Surrogate-model predictions

ML-predicted r2SCAN+rVV10 run on hexagonal Ru(101̄0)/cubic Co₂FeGa(100) interface finished: interface separation energy = 5.4 J/m2